Machine-learning estimates, not calculations

ZrNi3(10-10) [P63/mmc] on a Sr2Nb5O9(001) [P4/mmm] substrate by ML-predicted r2SCAN+rVV10 → ideal work of separation 2.19 J m-2
platinum(111) [Fm-3m] on a KTbS2(0001) [R-3m] substrate by ML-predicted r2SCAN+rVV10 (remark: this method failed a lab check: work of separation) → ideal work of separation 0.51 J m-2
titanium disilicide (021) [Cmcm] on a tungsten carbide (10-10) [P-6m2] substrate by ML-predicted r2SCAN+rVV10 → ideal work of separation 3.23 J m-2
Pnma Pt3Ge2(101) on R-3m NaErS2(0001) by ML-predicted r2SCAN+rVV10 (remark: this method failed a lab check: work of separation) → ideal work of separation 0.67 J m-2
strontium hafnate (010) [Pnma] on a magnesium aluminate (100) [Fd-3m] substrate by ML-predicted r2SCAN+rVV10 → ideal work of separation 2.41 J m-2
sodium pentasulfide (110) [Pnma] on an AlGaAs2(100) [P-4m2] [zincblende (110)] substrate by ML-predicted r2SCAN+rVV10 → ideal work of separation 0.66 J m-2
P63/mmc LiO(0001) on Pm-3m TlBr(110) by ML-predicted r2SCAN+rVV10 → ideal work of separation 0.82 J m-2
iron(110) coating on lithium aluminate (100) by ML-predicted r2SCAN+rVV10 (remark: this method failed a lab check: a work of adhesion's change between two substrates) → ideal work of separation 0.94 J m-2